# Estimates from a network trained on simulations for known or invented materials (not simulated directly)

Sb₁₁Se₈₉ glass was studied in an ML model of a learned potential, where its density ρ equals 4.42 g/cc.
Ge₃Bi₆S₁₀O₅ (P-1, #2) was studied in ML-HSE06, on the structure from r2SCAN, where its electronic part of the relative permittivity (ε_el) equals 7.37.
C₅H₆Cl₃GeN (P2₁/c, #14) (carriers: holes) was studied in ML-HSE06 with spin-orbit coupling where it matters, averaged at 300 K, over all directions, where its HSE06 mean hole effective mass m_h* equals 2.67 m0.
A neutral Pt-site vacancy (V_Pt) in Ru₂Rh₄Pt₃ (C2/m, #12) (at the Pt-rich extreme) was studied in ML-DFT-r2SCAN, where its formation enthalpy equals 1.74 eV.
the Pd₃Pb₃Bi₄ (170) surface (Cmcm, #63) was studied in ML-DFT-r2SCAN, where its electron work function equals 4.04 eV.
Substitutional N on the S site (N_S) in InSiAsS (R3m, #160) was studied in ML-r2SCAN with HSE06 band edges (remark: further charges may be stable), where its (-1/0) defect level above the top of the valence band equals 0.22 eV.
Within ML-r2SCAN+rVV10, C₂H₈IF₅O (P-1, #2) is found to have an enthalpy of formation of -1.00 eV/atom.
Within ML-DFT-r2SCAN, Fe9Ir4 (I4/m) is found to have an incompressibility of 215 GPa.
Within ML-RPBE, the Sb₂MoO₃ (100) surface (P4/mmm, #123) is found to have a hydrogen adsorption energy calculated with the RPBE functional of -0.06 eV.
Ru on a H-terminated diamond(110) substrate was studied in ML-r2SCAN with HSE06 band edges (remark: this method failed a lab check), where its Schottky barrier to the conduction band equals 4.91 eV.
Within ML-r2SCAN+rVV10, La₀.₈₆Hf₀.₁₄OxNy glass (N/(N+O) = 0.05) (remark: a learned potential made the glass) is found to have a formation energy of -3.57 eV/atom.
Within ML-DFT-PBEsol, cubic perovskite CaNiH₃ is found to have a room-temperature resistivity of 3.12 micro-ohm cm.